Surrogate-model predictions

Within ML-predicted HSE06, a complex of substitutional magnesium on the gallium sublattice and a selenium atom occupying an oxygen site in β-Ga2O3 is found to have a binding energy evaluated at the conduction band's bottom of -0.08 eV.